Task: estimate the ML-DFT (r2SCAN) result for Y3Mo2Ru2 [P2_1/m].
Answer: ρ(300 K) 95 μΩ·cm

Q: What does ML-DFT (r2SCAN) give for amorphous SiO2/HfO2 with an oxide layer of 50% Ho and 50% V (remark: a learned potential made the glass; this method failed a lab check; the HfO2 is largely crystalline)?
A: The gate threshold voltage shift is -0.20 V.

Q: What does ML-r2SCAN with HSE06 band edges give for nitrogen substituting for oxygen in TlB3O6 [P-1] (remark: further charges may be stable)?
A: The (+1/0) defect level above the top of the valence band is 1.0 eV.

Q: What does ML-r2SCAN+rVV10 give for Ti2Pt3Se6S4 [R-3]?
A: The B0 is 42 GPa.

Task: estimate the ML-r2SCAN with hybrid band edges result for amorphous Er0.7Hf0.3O1.65 on GaN (remark: a learned potential made the glass; this method failed a lab check; 4f levels left out).
Answer: barrier height for electrons going from GaN to Er0.7Hf0.3O1.65 1.6 eV

Q: What does ML-DFT (r2SCAN) give for LaGaGe [I4_1md]?
A: The formation energy per atom is -0.8 eV per atom.

Task: estimate the ML-r2SCAN+rVV10 result for bilayer Fe2SbTe2 (remark: this method failed a lab check).
Answer: work of separation 0.38 J/m²

Q: What does ML-r2SCAN+rVV10 with HSE06 band edges give for the Au(001)/scheelite-type CaWO4(001) interface?
A: The Schottky barrier height for electrons is 1.7 eV.